Estimated by a model fitted to DFT

{"formula": "Ca4As2O(103) (I4/mmm) covered by Cr(100) (Im-3m)", "xc": "ML-estimated r²SCAN+rVV10", "remark": "this method failed a lab check: work of separation", "work of separation [J m⁻²]": 1.49}